Read every value below as a machine-learned estimate of what the stated method would give, not as a calculation or measurement. Some random noise has been added.

In the ML-DFT (r2SCAN) description of the Pd(111)-on-α-cristobalite-type SiO2(101) interface carrying a sheet density of 1.2e15 F atoms per cm² (remark: not checked against measurements), the work of separation (relaxed separated slabs minus the joined interface, per unit area, with the impurity on its preferred side) is 0.7 J m⁻².
For reference, the ML-DFT (r2SCAN) interfacial work of separation (both surfaces relaxed, impurity retained by the one that binds it more strongly) for Ir(111) on LaPO4(001) with a sheet density of 3.3e14 H atoms per cm² trapped beneath the film (remark: not checked against measurements) is 0.31 J m⁻².
Note on the Pt(001)/SrMoO4(112) interface after the addition of P impurities at 1.1e15 cm⁻² (remark: this method failed a lab check: a work of adhesion's change between two substrates): relaxed interfacial work of separation with ML-r2SCAN+rVV10 is 0.5 J m⁻².
For the relaxed separation energy per unit area for Pt3Sn(111) bonded to quartz-type SiO2(0001) with C at an areal density of 4.9 nm^-2 in between (remark: not checked against measurements), the ML-DFT (r2SCAN) value is about 0.1 J m⁻².
With ML-r2SCAN+rVV10, the relaxed interfacial work of separation for Zn(0001)/LaScO3(100) with 0.41 ML of B between film and substrate (remark: this method failed a lab check: a work of adhesion's change between two substrates) is 1.3 J m⁻².
What does ML-DFT (r2SCAN) give for the work of adhesion (energy per area to part the interface into relaxed surfaces, leaving the impurity where the energy is lower) of CoSi2(111) covered first with C at 3/4 monolayer coverage and then with Bi(0001) (remark: not checked against measurements)? 0.4 J m⁻².
For Sb(0001) in contact with TiSi(210) across an interface containing 2.7 atoms/nm² of Ti (remark: this method has passed no lab check, and failed one on pairs that react), we find the ML-r2SCAN+rVV10 relaxed work of adhesion to be 1.4 J m⁻².
Our ML-r2SCAN+rVV10 estimate of the relaxed separation energy per unit area for the In(101)/Mo-terminated Mo2B(001) interface with O at a coverage of 0.20 ML (remark: this method has passed no lab check, and failed one on pairs that react) is 2.1 J m⁻².
The relaxed separation energy per unit area for an interface holding 1.1e15 Si atoms per square centimetre between Pt(111) and CeO2(111) (remark: not checked against measurements), according to ML-DFT (r2SCAN), is 1.6 J m⁻².
In the case of TaN-terminated Ta2N(11-21) coated with Ag(111), with 6.9e14 atoms/cm² of B at the boundary (remark: not checked against measurements), the interfacial work of separation from ML-DFT (r2SCAN) is 2.5 J m⁻².
Density functional theory with ML-r2SCAN+rVV10 puts the relaxed work of separation for Nb(110) bonded to HfSiO4(101) with 12.0 atoms/nm² of B in between (remark: this method failed a lab check: a work of adhesion's change between two substrates) at 1.42 J m⁻².
Note that the ML-DFT (r2SCAN) film-substrate work of separation (including relaxation, with the impurity remaining on the surface where it is more stable) for Os(0001) on NiGe(111) with O at a coverage of 0.15 ML between them (remark: not checked against measurements) is about 2.2 J m⁻².
Note that the ML-DFT (r2SCAN) relaxed film-substrate work of separation for Mo(110)/Ta3N5(110) with 3.6e14 atoms/cm² of O between film and substrate (remark: not checked against measurements) is about 1.5 J m⁻².
For the relaxed separation work (lower of the values for leaving the impurity on the film or on the substrate) for Os(0001) on Ni2Si(210) with 1.1e15 atoms/cm² of O between them (remark: this method has passed no lab check, and failed one on pairs that react), the ML-r2SCAN+rVV10 value is 1.5 J m⁻².
Going by ML-DFT (r2SCAN), the impurity-modified work of separation for the Cu(001)/ScB2(10-11) boundary decorated with Si at 6.0 atoms per nm² (remark: not checked against measurements) should be 2.6 J m⁻².
The ML-r2SCAN+rVV10 number for the interfacial work of separation of Co(0001) bonded to Li3PO4(110) with 7.8 atoms/nm² of F in between (remark: this method failed a lab check: a work of adhesion's change between two substrates) is 0.55 J m⁻².
For a system consisting of the Sr(001)/Ti-terminated TiB2(0001) interface after the addition of 13.5 atoms/nm² of Cl (remark: this method has passed no lab check, and failed one on pairs that react), the ML-r2SCAN+rVV10 relaxed separation work (lower of the values for leaving the impurity on the film or on the substrate) is 0.65 J m⁻².
